Surrogate-model predictions

Task: estimate the surrogate HSE06 result for a pair made of H in an interstitial position and Ti substituting for Hf (H_i–Ti_Hf) in ferroelectric orthorhombic HfO2.
Answer: binding energy E_b for (Ti_Hf–H_i)^3- formed from Ti_Hf^2- + H_i^- (isolated defects minus complex) -0.02 eV

Q: What does estimated r2SCAN give for Ti-vacancy-assisted migration of Ti-site Ni in TiO2 (space group I4_1/amd, tetragonal) (anatase, -2 charge state)?
A: The migration barrier is 2.4 eV.

Q: What does ML-predicted HSE06 give for a complex of substitutional Sr on the B site and substitutional Zn on the B site in h-BN (space group P6₃/mmc, No. 194)?
A: The binding energy E_b for (Sr_B–Zn_B)^2+ formed from Sr_B^+ + Zn_B^+ (isolated defects minus complex) is 1.32 eV.

Q: What does ML-predicted HSE06 give for a zirconium–oxygen divacancy (VZr–VO) in m-ZrO2?
A: The binding energy E_b for (V_O–V_Zr)^3- formed from V_O^+ + V_Zr^4- (isolated defects minus complex) is 1.76 eV.

Task: estimate the ML-predicted r2SCAN result for diffusion of interstitial He in AlAs (neutral).
Answer: migration barrier 0.82 eV

Q: What does surrogate HSE06 give for a pair made of a native O interstitial and N substituting for O (O_i–N_O) in low quartz (SiO2)?
A: The binding energy E_b for neutral defects (isolated defects minus complex) is 2.02 eV.

Q: What does surrogate r2SCAN give for Ge-vacancy-assisted migration of Ge-site Se in Ge (-1 charge state)?
A: The migration barrier is 1.2 eV.

Q: What does ML-HSE06 give for Mn on Mg's site next to interstitial C in MgO (space group Fm-3m) (remark: shallow levels aren't counted)?
A: The (2−/3−) triple acceptor level below the conduction band is 0 eV.